ML estimates.

ML-r2SCAN with HSE06's shift predicts that glassy 41.7Al2O3–25K2O–33.3SiO2 (mol%) (remark: a learned potential made the glass; this method failed a lab check) has a predicted E_Tauc of 5.46 eV.
ML-r2SCAN with HSE06's shift predicts that glassy Ba18Te82 (remark: a learned potential made the glass; this method failed a lab check) has a predicted E_Tauc of 0.95 eV.